Note: every value here is a machine-learned estimate of the named method's result; none was calculated or measured. Some random noise has been added.

For an extra Zr atom between lattice sites at the interface that Si₃Ge(001) forms with a-Al₀.₅Ca₀.₅O₀.₉₁N₀.₂₃ (remark: an idealized interface; a learned potential made the glass), we find the ML-r2SCAN bulk-to-interface transfer energy (dopant energy at the best interface site minus that in the semiconductor) to be -1.09 eV.
In the ML-r2SCAN description of Mg substituting for Si at the interface of Si(111) with an overlayer of V₃Ge (remark: an idealized interface), the bulk-to-interface segregation energy is -2.93 eV.
With the ML-r2SCAN functional, the segregation energy per dopant atom for one Na atom in an interstitial position located at the SiGe(001)/Pd boundary (remark: an idealized interface) works out to -1.94 eV.
In ML-r2SCAN, the dopant segregation energy associated with the Sc interstitial located at the Ge(001)/a-La₀.₆Al₀.₄O₁.₅ boundary (remark: an idealized interface; a learned potential made the glass) is about -6.8 eV.
According to ML-r2SCAN, the dopant segregation energy (best interface site relative to the semiconductor interior, negative if the interface is preferred) for the Sc₃RuC₄/Si(110) heterointerface hosting one Li atom in an interstitial position (remark: an idealized interface) equals about -1.0 eV.
Result for one Al atom in place of a host Si atom at the interface of Er₂Pt on Si(001) (remark: an idealized interface), ML-r2SCAN level, interface segregation energy (referenced to the dopant inside the semiconductor, negative if the best interface site attracts it): -1.3 eV.
The ML-r2SCAN functional places the minimum segregation energy (interface minus semiconductor interior, at the most favourable site) for the Hf interstitial at an interface site in the Ta₂Si/Si(001) stack (remark: an idealized interface) at about -2.69 eV.
Here the interface segregation energy (referenced to the dopant inside the semiconductor, negative if the best interface site attracts it) for interstitial W at the boundary between Ge(001) and a film of Sb (remark: an idealized interface) is given by ML-r2SCAN as -1.9 eV.
Evaluating the energy of segregation (dopant at the optimal interface site minus dopant in the semiconductor) for an extra Na atom between lattice sites at the interface that Si(001) forms with TaGe₂ (CrSi2 type) (remark: an idealized interface) with ML-r2SCAN gives -1.40 eV.
For the bulk-to-interface segregation energy of LaC₂ on Si(001) with As occupying one Si site at the interface (remark: an idealized interface), ML-r2SCAN yields about -1.3 eV.
Modelling F at an interstitial site at the plane of contact between Er₃Si₅ (AlB2 type with ordered vacancies) and Si(110) (remark: an idealized interface) with ML-r2SCAN, one finds that the best-site segregation energy (interface minus semiconductor interior) is -3.1 eV.
Going by ML-r2SCAN, the interfacial segregation energy (energy at the preferred interface site, taking the semiconductor interior as zero) for the S-on-Si substitution at the alpha-FeSi₂/SiGe(001) interface (remark: an idealized interface) should be -2.0 eV.
Turning to Be occupying one Si site in the interfacial region of YPd₃/Si(001) (remark: an idealized interface), the ML-r2SCAN dopant segregation energy amounts to -1.9 eV.
Next is an interstitial Ru atom sitting between the Zn (hcp) film and the Si(111) surface (remark: an idealized interface), where ML-r2SCAN puts the best-site segregation energy at -2.2 eV.
Note on Hf at an interstitial site at the SiGe(001) face beneath a layer of Yb₃Si₅ (remark: an idealized interface): interface segregation energy (referenced to the dopant inside the semiconductor, negative if the best interface site attracts it) with ML-r2SCAN is about -1.53 eV.
In the ML-r2SCAN description of the Hf₃Si₂/Si(111) interface with Ru at an interstitial site (remark: an idealized interface), the interface segregation energy (referenced to the dopant inside the semiconductor, negative if the best interface site attracts it) is -2.99 eV.
System: Mg substituting for Si at the interface that Si(001) forms with a-CaO (remark: an idealized interface; a learned potential made the glass); functional: ML-r2SCAN; segregation energy (energy change on moving the dopant from inside the semiconductor to its most stable interface site): about -1.08 eV.
